| compound | space group | functional | reflectance at a wavelength of 450 nm [%] |
|---|---|---|---|
| Y3CS2 | Immm, orthorhombic | ML-DFT (r2SCAN) | 25.4 |
| La2Zn18InAu24 | P6/mmm | ML-DFT (r2SCAN) | 65.4 |